At the ML-r2SCAN level, the lutetium titanium oxide Lu4Ti3O12 in P-1, #2 shows a mean electron mass of 7.8 m_e.
According to ML-r2SCAN+rVV10, BaSrS2 in P63/mmc has a mean electron mass of 0.49 m_e.
According to ML-r2SCAN+rVV10, the magnesium zinc oxide Mg2ZnO3 in Cmc21, #36 has a mean electron mass of 0.34 m_e.
According to ML-r2SCAN+rVV10, InAgSiTe4 in I-4, #82 has a mean electron mass of 0.49 m_e.
At the ML-r2SCAN level, LiMgSb in F-43m shows a mean electron mass of 0.33 m_e.
At the ML-r2SCAN level, the palladium titanium oxide PdTi9O20 in I-4, #82 shows a mean electron mass of 4.0 m_e.
According to ML-r2SCAN, Sr3O2S in P-3m1, #164 has a mean electron mass of 0.51 m_e.
At the ML-r2SCAN+rVV10 level, Pb5In3Y5K2Cl30 in P-1, #2 shows a mean electron mass of 2.48 m_e.
At the ML-r2SCAN+U level, VOF2 in P2 shows a mean electron mass of 4.4 m_e.
At the ML-r2SCAN+U level, the thallium mercury tungsten oxide Tl12Hg8W2O31 in Pbcn, #60 shows a mean electron mass of 0.34 m_e.
At the ML-r2SCAN+U level, MoTaCa2AsO8 in Amm2, #38 shows a mean electron mass of 2.00 m_e.
At the ML-r2SCAN level, Ni3K2As4O12 in C2/m, #12 shows a mean electron mass of 3.1 m_e.
At the ML-r2SCAN+U level, HfLi2O2F in C2/m, #12 shows a mean electron mass of 1.19 m_e.
At the ML-r2SCAN+rVV10 level, the calcium cadmium chloride Ca2Cd3Cl10 in Aea2, #41 shows a mean electron mass of 0.49 m_e.
According to ML-r2SCAN+rVV10, C20H34Zr4O8 in P-1, #2 has a mean electron mass of 15.4 m_e.
According to ML-r2SCAN, the thallium barium aluminum fluoride TlBa2Al2F11 in I4/mmm, #139 has a mean electron mass of 1.29 m_e.